Estimated by a model fitted to DFT

compound  functional  remark  result
Fm-3m Cu(111) on R-3m TlErS2(0001)  ML-r2SCAN+rVV10  this method failed a lab check: work of separation  work of interfacial separation 0.65 J m-2
cubic PrH$_{2}$(110) on monoclinic ZrMo$_{2}$O$_{8}$(001)  ML-r2SCAN+rVV10  this method failed a lab check: work of separation  work of interfacial separation 1.89 J m-2
Pnma CaSnO3(100) on I-42d MgGeP2(110)  ML-r2SCAN+rVV10  -  work of interfacial separation 1.51 J m-2
hexagonal Zr$_{2}$InN(0001) on hexagonal La(0001)  ML-r2SCAN+rVV10  -  work of interfacial separation 2.46 J m-2
N-terminated Ti$_{3}$AlN(001)/Ni(001) interface  ML-r2SCAN+rVV10  this method has passed no lab check, and failed one on pairs that react  work of separation (WoS) 4.01 J m-2
orthorhombic SrSnO$_{3}$(010) on tetragonal AgAlS$_{2}$(101)  ML-r2SCAN+rVV10  -  work of interfacial separation 1.51 J m-2
cubic ZrW$_{2}$(110) on cubic SrPd$_{2}$(100)  ML-r2SCAN+rVV10  -  work of interfacial separation 3.7 J m-2
tetragonal In(101) on orthorhombic YGe(111)  ML-r2SCAN+rVV10  -  work of interfacial separation 1.3 J m-2
Fm-3m Pd(110) on Fm-3m K2PtCl6(100)  ML-r2SCAN+rVV10  this method failed a lab check: work of separation  work of interfacial separation 0.55 J m-2
cubic V(110) on tetragonal Mo$_{2}$N(001)  ML-r2SCAN+rVV10  -  work of interfacial separation 4.97 J m-2
P63/mmc Hf(0001) on P63/mmc V2AlC(0001)  ML-r2SCAN+rVV10  -  work of interfacial separation 4.6 J m-2
P63mc MoN(10-10) on I4/mmm In(101)  ML-r2SCAN+rVV10  -  work of interfacial separation 1.53 J m-2